V3Rh/BeTe (001) Schottky junction by ML-r2SCAN with HSE06 band edges (remark: this method failed a lab check) -> electron barrier 2.22 eV
interface of GaSb0.0625As0.9375 with Al0.375Ga0.625As0.6875P0.3125 grown on GaAs(001) by ML-HSE06 + spin-orbit coupling (remark: this method failed a lab check) -> electron barrier from the first layer into the second 0.32 eV